# Values estimated by a neural network for real and hypothetical materials (not first-principles results)

1. (1 1 1)-oriented tetragonal AuPd₉Sc₂ surface in P4/mmm: ML-DFT (r2SCAN) γ_surf 1.6 J m⁻²
2. (1 2 1)-oriented orthorhombic GeO₄Zn₃ surface in P2₁2₁2₁: ML-DFT (r2SCAN) γ_surf 0.6 J m⁻²